Estimated by a model fitted to DFT

According to ML-estimated r2SCAN+rVV10, HfS$_2$(0001) with a V$_2$C(111) overlayer (remark: this method failed a lab check: work of separation) has a work of separation of 1.97 J/m².